formula; space group; case; method; surface energy [J/m²]
Ga5S8; F-43m; (311) surface; ML-r2SCAN+rVV10; 0.27
monoclinic La1 Na1 P4 Si1 Sn1 (010) surface; #7; -; ML-DFT-r2SCAN; 0.55
monoclinic Ag1 Ca1 Rh1 Y1 (110) surface; #8; -; ML-DFT-r2SCAN; 0.92
Ba3Co2Ni4P6; Immm; (010) surface; ML-DFT-r2SCAN; 0.73
hexagonal Gd5 Sn3 (11-22) surface; #193; -; ML-r2SCAN+rVV10; 1.16
cubic Mg2 N1 Y4 (111) surface; #227; -; ML-DFT-r2SCAN; 1.06
orthorhombic Ba6 Bi1 S4 Sb16 Se3 (110) surface; #42; -; ML-r2SCAN+rVV10; 0.45
monoclinic Cl4 Cu1 V2 (201) surface; #6; -; ML-DFT-r2SCAN; 0.22
LiZnSb; F-43m; (111) surface; ML-r2SCAN+rVV10; 0.63
hexagonal B2 Sn5 V6 (11-21) surface; #189; -; ML-DFT-r2SCAN; 1.36
triclinic Br1 O47 Re1 Ru11 (011) surface; #1; -; ML-DFT-r2SCAN; 0.05
Li12Mo6O23S; P1; (10-1) surface; ML-DFT-r2SCAN; 0.39
cubic Mn1 Sb1 Tc2 (210) surface; #225; -; ML-r2SCAN+rVV10; 2.15
Ga2Si2O7; C2/c; (110) surface; ML-DFT-r2SCAN; 0.98
monoclinic Hf1 N2 Zn1 (010) surface; #8; -; ML-r2SCAN+rVV10; 2.07
hexagonal Be3 Mg1 O4 (10-10) surface; #190; -; ML-DFT-r2SCAN; 1.29
orthorhombic Pd4 Sc1 Zn1 (010) surface; #31; -; ML-r2SCAN+rVV10; 1.84
orthorhombic As1 Na1 Zn1 (010) surface; #61; -; ML-DFT-r2SCAN; 0.54
hexagonal B1 Pd1 Rh3 (0001) surface; #174; -; ML-r2SCAN+rVV10; 2.20
monoclinic B1 Hf4 N2 (001) surface; #12; -; ML-DFT-r2SCAN; 2.08
monoclinic Ca2 Ni1 O6 W1 (001) surface; #14; -; ML-r2SCAN+U; 1.35
monoclinic Nb7 Ni6 Pd12 Pt2 Ta9 (001) surface; #8; -; ML-DFT-r2SCAN; 2.14
monoclinic F4 Mo12 P7 Sb1 (10-1) surface; #10; -; ML-DFT-r2SCAN; 0.53
rhombohedral Ca2 Pt9 Sr1 (01-15) surface; #166; -; ML-DFT-r2SCAN; 1.50